{"formula": "sulfur in iridium at 700 K", "xc": "ML-DFT (r2SCAN)", "ΔG_seg (bulk → GB) [eV]": -1.8}
{"formula": "orthorhombic VMnIn", "sg": "Pnma, no. 62", "xc": "ML-DFT (r2SCAN)", "intraband plasma frequency [eV]": 2.4}
{"formula": "amorphous zirconium hafnium oxide (Zr₀.₉₆Hf₀.₀₄O₂)", "xc": "ML-r2SCAN+rVV10", "remark": "a learned potential made the glass", "Young's modulus (Y) [GPa]": 141}
{"formula": "monoclinic HfBN₂", "sg": "P2₁, no. 4", "xc": "ML-DFT (r2SCAN)", "E_f [eV atom⁻¹]": -1.4}
{"formula": "orthorhombic NiGe₄Sb₃Se₃O", "sg": "Pca2₁, no. 29", "xc": "ML-DFT (r2SCAN)", "remark": "without LO-TO splitting", "ω_max(Γ) [cm^-1]": 462}
{"formula": "HgCdS2", "sg": "Pna21", "case": "La on Hg's site", "xc": "ML-hybrid DFT (HSE06)", "remark": "further charges may be stable", "(0/+) thermodynamic transition level above the valence band edge [eV]": 1.3}
{"formula": "triclinic H₃₀C₂₂Br₄N₄O₉", "sg": "P1, no. 1", "xc": "ML-r2SCAN+rVV10", "effective mass (holes) [m_0]": 11}
{"formula": "two-layer AgC₃NH₄I slab", "xc": "ML-r2SCAN+rVV10", "remark": "this method failed a lab check", "interfacial work of separation [J m-2]": 0.25}
{"formula": "monoclinic TlFeAsBr₆", "sg": "C2, no. 5", "xc": "ML-hybrid DFT (HSE06)", "predicted band gap E_g [eV]": 2.7}
{"formula": "tetragonal AlC₂As", "sg": "P4̄m2, no. 115", "xc": "ML-DFT (r2SCAN)", "incompressibility [GPa]": 184}
{"formula": "Fe6Co5", "sg": "I4/mmm", "xc": "ML-DFT (r2SCAN)", "incompressibility [GPa]": 204}
{"formula": "trigonal Rb₈Ba₂₄Sr₃Y", "sg": "P321, no. 150", "xc": "ML-hybrid DFT (HSE06)", "predicted band gap E_g [eV]": 0.0}
{"formula": "two-layer TaTi₂ClSe slab", "xc": "ML-r2SCAN+rVV10", "remark": "this method failed a lab check", "interfacial work of separation [J m-2]": 0.38}
{"formula": "amorphous hafnium silicon oxynitride (Hf₀.₆₃Si₀.₃₇O₀.₈N₀.₈)", "xc": "ML-r2SCAN+rVV10", "remark": "a learned potential made the glass", "formation energy per atom (E_form) [eV atom⁻¹]": -2.4}
{"formula": "monolayer GaSe on VTe2", "xc": "ML-r2SCAN+rVV10", "unrelaxed interfacial cleavage energy [J m-2]": 0.3}
{"formula": "cubic Pd₆In₂C", "sg": "Fm3̄m, no. 225", "case": "(100) surface plane", "xc": "ML-DFT (r2SCAN)", "surface energy per unit area [J m-2]": 1.3}